Estimates for ideal, clean interfaces

{"formula": "orthorhombic HfSi2(021) grown on orthorhombic Zr2Se(100)", "xc": "surrogate r2SCAN+rVV10", "work of interfacial separation [J/m^2]": 2}
{"formula": "hcp Os(10-10) grown on rhombohedral Ba2NF(10-14)", "xc": "surrogate r2SCAN+rVV10", "remark": "this method failed a lab check: work of separation", "work of interfacial separation [J/m^2]": 2.1}
{"formula": "I4/mmm In(110) on Pmn21 Cu2HgSiSe4(010)", "xc": "surrogate r2SCAN+rVV10", "remark": "this method failed a lab check: work of separation", "work of interfacial separation [J/m^2]": 0.4}
{"formula": "Pm-3n Mo3Ge(110) on Cmcm CaAg(001)", "xc": "surrogate r2SCAN+rVV10", "work of interfacial separation [J/m^2]": 2.3}
{"formula": "tetragonal InGaP2(100) [zincblende (110)] grown on cubic Si(110)", "xc": "surrogate r2SCAN+rVV10", "work of interfacial separation [J/m^2]": 2.8}
{"formula": "I-4 Cu2ZnSnS4(001) on Pnma CaTiO3(010)", "xc": "surrogate r2SCAN+rVV10", "work of interfacial separation [J/m^2]": 1.2}
{"formula": "Pm-3n Mo3Ga(100) on Pm-3m BaNbO3(111)", "xc": "surrogate r2SCAN+rVV10", "work of interfacial separation [J/m^2]": 3.3}
{"formula": "orthorhombic HfSi(001) grown on MoSi2-type TaNi2(110)", "xc": "surrogate r2SCAN+rVV10", "work of interfacial separation [J/m^2]": 3.7}
{"formula": "ferroelectric orthorhombic HfO2(100) grown on cubic RbI(110)", "xc": "surrogate r2SCAN+rVV10", "work of interfacial separation [J/m^2]": 0.4}
{"formula": "C15 ZrW2(111) grown on tetragonal NbPd3(101)", "xc": "surrogate r2SCAN+rVV10", "work of interfacial separation [J/m^2]": 5.4}
{"formula": "orthorhombic Cs2P3(001) grown on hexagonal WSe2(0001)", "xc": "surrogate r2SCAN+rVV10", "work of interfacial separation [J/m^2]": 0.2}
{"formula": "orthorhombic PtSi(100) grown on cubic SrF2(111)", "xc": "surrogate r2SCAN+rVV10", "remark": "this method failed a lab check: work of separation", "work of interfacial separation [J/m^2]": 0.7}
{"formula": "rock-salt InTe(100) grown on bcc Cr(100)", "xc": "surrogate r2SCAN+rVV10", "work of interfacial separation [J/m^2]": 1.7}
{"formula": "tetragonal CoSn2(101) grown on tetragonal V3B2(110)", "xc": "surrogate r2SCAN+rVV10", "work of interfacial separation [J/m^2]": 3.7}
{"formula": "monoclinic V2Se9(110) grown on hexagonal MoS2(0001)", "xc": "surrogate r2SCAN+rVV10", "work of interfacial separation [J/m^2]": 0.2}
{"formula": "orthorhombic Nb3B4(001) grown on monoclinic ZrTe3(001)", "xc": "surrogate r2SCAN+rVV10", "work of interfacial separation [J/m^2]": 2.1}